At the ML-r2SCAN with HSE06 band edges level, MgIr2 on AlGaAs2 (001) (remark: this method failed a lab check) shows a Schottky barrier Φn of 0.82 eV.
At the ML-r2SCAN with HSE06 band edges level, TaGe2 on AlN(10-10) (remark: this method failed a lab check) shows a Schottky barrier Φn of 2.36 eV.
At the ML-r2SCAN with HSE06 band edges level, ScAl3 on Si(111) (remark: this method failed a lab check) shows a Schottky barrier Φn of 0.36 eV.
According to ML-r2SCAN with HSE06 band edges, gold diantimonide on AlGaN2 (0001) (remark: this method failed a lab check) has a Schottky barrier Φn of 1.44 eV.
At the ML-r2SCAN with HSE06 band edges level, magnesium diboride on gallium nitride (0001) (remark: this method failed a lab check) shows a Schottky barrier Φn of 1.32 eV.
According to ML-r2SCAN with HSE06 band edges, nickel diantimonide on AlGaN2 (10-10) (remark: this method failed a lab check) has a Schottky barrier Φn of 1.90 eV.
At the ML-r2SCAN with HSE06 band edges level, Pd3P on silicon (110), with Ge segregated at the interface (remark: this method failed a lab check) shows a Schottky barrier Φn of 0.58 eV.
At the ML-r2SCAN with HSE06 band edges level, PdGa on InGaAs2(110) (remark: this method failed a lab check) shows a Schottky barrier Φn of 0.03 eV.
At the ML-r2SCAN with HSE06 band edges level, ErPt2 on gallium arsenide (001) (remark: this method failed a lab check; 4f levels left out) shows a Schottky barrier Φn of 0.41 eV.
According to ML-r2SCAN with HSE06 band edges, PdCu3 on SiGe (001) (remark: this method failed a lab check) has a Schottky barrier Φn of 0.70 eV.
At the ML-r2SCAN with HSE06 band edges level, AuCu3 on gallium nitride (000-1) (remark: this method failed a lab check) shows a Schottky barrier Φn of 2.25 eV.
According to ML-r2SCAN with HSE06 band edges, Sr5Si3 on ZnO(0001) (remark: this method failed a lab check) has a Schottky barrier Φn of -0.59 eV.
According to ML-r2SCAN with HSE06 band edges, dimolybdenum carbide on indium phosphide (001) (remark: this method failed a lab check) has a Schottky barrier Φn of 0.31 eV.
According to ML-r2SCAN with HSE06 band edges, V3Ir on InGaP2(110) (remark: this method failed a lab check) has a Schottky barrier Φn of 0.80 eV.
According to ML-r2SCAN with HSE06 band edges, scandium dihydride on silicon (111), with Ge segregated at the interface (remark: this method failed a lab check) has a Schottky barrier Φn of 0.25 eV.
At the ML-r2SCAN with HSE06 band edges level, IrSn2 on gallium nitride (000-1) (remark: this method failed a lab check) shows a Schottky barrier Φn of 1.72 eV.